In place of calculations or measurements, all entries below give a machine-learned model's estimate of what the named method would yield. Some random noise has been added.

Note on the Ag(001)/TiC(001) (rock salt structure) junction incorporating Cr at an areal density of 2.7 nm^-2 (remark: this method has passed no lab check, and failed one on pairs that react): relaxed adhesion energy (work per area to split the interface, minimized over which surface keeps the impurity) with ML-r2SCAN+rVV10 is about 1.79 J/m^2.
The value we adopt for the ML-r2SCAN+rVV10 separation energy per unit area (after relaxation, impurity kept on the side that minimizes the energy) of a film of Pb(111) on MoSi2(001) (molybdenum disilicide structure) with H at 3.9 atoms per nm² at the interface (remark: this method has passed no lab check, and failed one on pairs that react) is 1.2 J/m^2.
[ML-DFT (r2SCAN)] The relaxed work of adhesion for an interface holding an amount of N equivalent to 2/3 ML between CuAu(101) and V2C(110) (ζ-Fe2N structure) (remark: not checked against measurements) is 0.87 J/m^2.
System: the interface between Ir(111) and VN(001) (rock salt structure) containing 0.43 ML of B (remark: this method has passed no lab check, and failed one on pairs that react); functional: ML-r2SCAN+rVV10; relaxed separation work (lower of the values for leaving the impurity on the film or on the substrate): about 2.8 J/m^2.
If you need the relaxed work of adhesion for B-terminated AlB2(0001) (aluminium diboride structure) covered first with a sheet density of 1.1e15 B atoms per cm² and then with Cd(0001) (remark: this method has passed no lab check, and failed one on pairs that react), ML-r2SCAN+rVV10 gives 0.9 J/m^2.
Here the work of separation after relaxation for V(110) bonded to NaF(001) (rock salt structure) with a sheet density of 1.3e15 O atoms per cm² in between (remark: this method failed a lab check: a work of adhesion's change between two substrates) is given by ML-r2SCAN+rVV10 as 0.6 J/m^2.
The short answer is that the ML-DFT (r2SCAN) separation energy per unit area (after relaxation, impurity kept on the side that minimizes the energy) for Bi(0001) bonded to WO3(001) (monoclinic tungsten trioxide structure) with F at 6.5 atoms per nm² in between (remark: not checked against measurements) is about 0.6 J/m^2.
ML-DFT (r2SCAN) | the Pd(001)/NbN(001) (rock salt structure) junction incorporating 10.3 F atoms per square nanometre (remark: not checked against measurements) | relaxed film-substrate work of separation | about 0.1 J/m^2
In the ML-DFT (r2SCAN) description of an overlayer of In(101) on Al-terminated LiAlO2(101) (γ-LiAlO2 structure) with P at a dose of 3.6e14 cm^-2 at the buried interface (remark: not checked against measurements), the relaxed separation work (lower of the values for leaving the impurity on the film or on the substrate) is 1.04 J/m^2.
The film-substrate work of separation (including relaxation, with the impurity remaining on the surface where it is more stable) that ML-DFT (r2SCAN) assigns to La(111) on B-terminated Ta2B(001) (CuAl2 structure) with S impurities at 1.4e15 cm⁻² trapped beneath the film (remark: not checked against measurements) is 0.0 J/m^2.
